Machine-learning estimates, not calculations

formula; theory; remark; W_sep [J m-2]
film of P21/c Pt5Se4(001) on Im-3m tantalum(110); surrogate r2SCAN+rVV10; -; 3.54
film of P6/mmm LaZn5(11-21) on P41212 Ti5Si4(101); surrogate r2SCAN+rVV10; -; 2.82
F-43m InP(100) on Pm-3m TlCl(100); surrogate r2SCAN+rVV10; -; 0.41
Au(001) on Pd2Si(10−11) (Fe2P structure); surrogate r2SCAN+rVV10; this method has passed no lab check, and failed one on pairs that react; 2.49
P-3m1 NiTe2(0001) on Cmcm HfTe5(010); surrogate r2SCAN+rVV10; -; 0.28
film of Pnma lanthanum scandate (001) on P63/mmc InGaO3(0001); surrogate r2SCAN+rVV10; -; 2.14
film of P6/mmm ThNi2(10-10) on Pm-3m ZrRh3(100); surrogate r2SCAN+rVV10; -; 5.13
film of Fm-3m titanium carbide (100) on P-3m1 hafnium disulfide (0001); surrogate r2SCAN+rVV10; this method failed a lab check: work of separation; 0.57
Os(0001) on Mg-ended KMgF3(001) (cubic perovskite structure); surrogate r2SCAN+rVV10; this method failed a lab check: a work of adhesion's change between two substrates; 0.59
film of Fm-3m triiron aluminide (100) on Pm-3m NbIr3(100); surrogate r2SCAN+rVV10; -; 6.6
film of Pm-3m iron rhodium (110) on Fddd titanium disilicide (010); surrogate r2SCAN+rVV10; -; 3.29
film of P21/c molybdenum dioxide (010) on Pm-3m ruthenium aluminide (111); surrogate r2SCAN+rVV10; -; 2.45
I4/m Nb5Se4(110) on P-3m1 BaMg2P2(10-11); surrogate r2SCAN+rVV10; this method failed a lab check: work of separation; 0.81
film of P63mc lead iodide (0001) on Fm-3m magnesium stannide (111); surrogate r2SCAN+rVV10; -; 0.35
film of F-43m NdPdBi(110) on Pnma strontium indate (001); surrogate r2SCAN+rVV10; -; 1.62
P4/mmm TiAl(110) on Cmcm YGe(111); surrogate r2SCAN+rVV10; -; 2.21
film of Pm-3m CoGa(110) on P-3m1 tantalum hemicarbide (01-11); surrogate r2SCAN+rVV10; -; 3.44
film of Fm-3m platinum(110) on Cmc21 dicesium trisulfide (110); surrogate r2SCAN+rVV10; this method failed a lab check: work of separation; 1.07
film of I4/mmm barium peroxide (001) on Pca21 cobalt sulfarsenide (100); surrogate r2SCAN+rVV10; -; 1.24
film of P63/mmc erbium(10-10) on P63/mmc terbium(10-11); surrogate r2SCAN+rVV10; -; 2
film of I41/amd dimolybdenum nitride (100) on Pnma BiCuS2(001); surrogate r2SCAN+rVV10; this method failed a lab check: work of separation; 1.53
film of Im-3m tungsten(100) on P4/nmm lanthanum fluorosulfide (001); surrogate r2SCAN+rVV10; this method failed a lab check: work of separation; 2.01
film of F-43m zinc telluride (111)B on Fm-3m germanium telluride (111); surrogate r2SCAN+rVV10; -; 0.57
film of Pm-3m strontium titanate (110) on Fd-3m germanium(110); surrogate r2SCAN+rVV10; -; 1.27
film of I4/mcm Cr5B3(001) on Fd-3m LuIr2(100); surrogate r2SCAN+rVV10; -; 5.18
Fm-3m Au(100) on P4/mmm NbRu(101); surrogate r2SCAN+rVV10; -; 3.57
Li(110) on AlF3(01−12) (rhombohedral trifluoride structure); surrogate r2SCAN+rVV10; this method failed a lab check: a work of adhesion's change between two substrates; 1.16
film of Pca21 hafnium oxide (210) on I4/m barium calcium tungstate (101); surrogate r2SCAN+rVV10; -; 1.55
Fm-3m NiSi2(111) on I-42d SiO2(101); surrogate r2SCAN+rVV10; this method failed a lab check: work of separation; 1.83
film of P63/mmc Ti2GaN(0001) on P63/mmc Ti2AlC(0001); surrogate r2SCAN+rVV10; -; 4.91
Pm-3m Ti3InN(100) on Im-3m Nb(100); surrogate r2SCAN+rVV10; -; 3.93
film of Fm-3m silver(111) on P2/c scandium tantalate (110); surrogate r2SCAN+rVV10; this method failed a lab check: work of separation; 0.61